Estimates, from a fitted model

# ML-estimated modulus of rigidity [gigapascals]; ML-estimated Debye characteristic temperature [K]; ML-estimated hardness [HV]; ML-estimated total thermal conductivity [W/(m K)]
R-3 HGeInO4, 43.2, 409, 664, 4.6
CrNiRh, 96, 435, 230, 29
Fm-3m PtRu2V, 154, 432, 470, 36
Cu2Al0.07Si0.93Se3, 25.1, 258, 300, 1.4
K$_2$SF$_8$, 5.9, 199, 57, 0.8
Ba$_{0.42}$Ni$_4$Sn$_{7.1}$Sb$_{4.9}$, 42.9, 269, 480, 20
ZrTl$_3$F$_7$, 11.3, 166, 120, 0.64
ISiMo, 31.9, 244, 480, 6.1
ZrGa$_2$Co$_3$Re$_4$B$_6$, 135, 471, 1500, 11
cubic Ba$_2$ZrSiO$_6$ (No. 225), 101, 543, 1300, 4.8
Al$_{0.8}$Co$_{6.04}$Ni$_{0.28}$W$_{0.88}$, 105, 469, 529, 17
Ba0.92Sb2.74Ni4Sn9.26, 39.9, 254, 460, 17
Hf$_6$Si$_3$GeC$_2$, 102, 380, 748, 20
KCd$_{0.3}$Mg$_{0.7}$Bi, 14.3, 178, 120, 1.6
Ba$_5$GeCl$_6$O$_4$, 18.6, 230, 210, 1.0
Ti$_2$CTe, 84, 474, 575, 21